Estimates for ideal, clean interfaces

Within ML-predicted r2SCAN+rVV10, a film of hexagonal SrAg5(0001) on hexagonal C(0001) is found to have a work per unit area to separate the interface into two free surfaces of 0.47 J m-2.
a film of hexagonal NdGa2(10-12) on P-AuBr(001) was studied in ML-predicted r2SCAN+rVV10 (remark: this method failed a lab check: work of separation), where its work per unit area to separate the interface into two free surfaces equals 1.61 J m-2.
a film of rhombohedral MgAl2Se4(0001) on monoclinic Gd3BiO3(20-1) was studied in ML-predicted r2SCAN+rVV10, where its work per unit area to separate the interface into two free surfaces equals 0.67 J m-2.
Within ML-predicted r2SCAN+rVV10, Cmce KO(110) on P-4m2 CdZnTe2(001) [zincblende (100)] is found to have a work per unit area to separate the interface into two free surfaces of 0.65 J m-2.
Pm-3m CoAl(110) on I41/amd Mo2N(100) was studied in ML-predicted r2SCAN+rVV10, where its work per unit area to separate the interface into two free surfaces equals 3.53 J m-2.
Sc(0001) bonded to SrO-terminated SrTiO3(001) was studied in ML-predicted r2SCAN+rVV10 (remark: this method failed a lab check: a work of adhesion's change between two substrates), where its reversible work per unit area to separate the interface into two free surfaces equals 1.67 J m-2.
Within ML-predicted r2SCAN+rVV10, a film of hexagonal Pt2Ge(11-21) on MAX-phase Ti2AlN(0001) is found to have a work per unit area to separate the interface into two free surfaces of 5.05 J m-2.
a film of trigonal Ta2C(10-10) on cubic PbSe(110) was studied in ML-predicted r2SCAN+rVV10 (remark: this method failed a lab check: work of separation), where its work per unit area to separate the interface into two free surfaces equals 2.42 J m-2.
Within ML-predicted r2SCAN+rVV10, a film of hexagonal Hf5Si3(10-10) on double perovskite Ca3WO6(010) (remark: this method failed a lab check: work of separation) is found to have a work per unit area to separate the interface into two free surfaces of 2.88 J m-2.
a film of antiperovskite Ti3AlN(100) on cubic TiNiSn(110) was studied in ML-predicted r2SCAN+rVV10 (remark: this method failed a lab check: work of separation), where its work per unit area to separate the interface into two free surfaces equals 3 J m-2.
a film of tetragonal Hf3Ge2(110) on half-Heusler NbFeSb(110) was studied in ML-predicted r2SCAN+rVV10 (remark: this method failed a lab check: work of separation), where its work per unit area to separate the interface into two free surfaces equals 3.47 J m-2.
Within ML-predicted r2SCAN+rVV10, a film of cubic HfN(100) on cubic Mo3Ge(100) is found to have a work per unit area to separate the interface into two free surfaces of 3.03 J m-2.
a film of CaCu5-type ThIr5(11-21) on cubic YIr2(111) was studied in ML-predicted r2SCAN+rVV10, where its work per unit area to separate the interface into two free surfaces equals 4.55 J m-2.
a film of rhombohedral TlBiS2(10-14) on chalcopyrite CuInTe2(110) was studied in ML-predicted r2SCAN+rVV10, where its work per unit area to separate the interface into two free surfaces equals 0.52 J m-2.
Al(111) on LiCl(110) (rock salt structure) was studied in ML-predicted r2SCAN+rVV10 (remark: this method failed a lab check: a work of adhesion's change between two substrates), where its reversible work per unit area to separate the interface into two free surfaces equals 0.28 J m-2.
a film of fcc Pt(100) on defect chalcopyrite ZnIn2Te4(100) was studied in ML-predicted r2SCAN+rVV10 (remark: this method failed a lab check: work of separation), where its work per unit area to separate the interface into two free surfaces equals 2.32 J m-2.